All values below are estimates from a machine-learned model of what the named method would give, not calculations or measurements. Some random noise has been added.

For the interstitial binding energy (relative to the existing neutral cluster and a distant neutral interstitial, positive if bound) for a vacancy whose nearest neighbours include four N in diamond-cubic germanium (Fd-3m, no. 227) with the S interstitial attached, the ML-HSE06 value is about 1.6 eV.
Our ML-HSE06 estimate of the E_bind (neutral defects, positive if bound) for a Ca substitutional on Si paired with a Cr substitutional on Ge (CaSi–CrGe) in zincblende Si0.5Ge0.5 (F-43m, cubic, ordered alloy phase) is 2.0 eV.
Within ML-HSE06, the capture energy (drop in energy on adding one neutral interstitial to the neutral cluster) for interstitial Au attached to a vacant site bordered by two N in substitutional positions in diamond cubic Si (Fd-3m) comes to 4.4 eV.
If ML-HSE06 is used for a cluster of four Se substituted next to a vacancy in diamond cubic Si (Fd-3m) with interstitial H attached, the resulting interstitial trapping energy (energy before capture minus energy after, neutral charge states throughout) is 1.4 eV.
